compound  space group  system  functional  solution enthalpy referenced to the pure solute element [eV]
Au  Fm-3m  dilute Si solute  ML-r2SCAN  0.98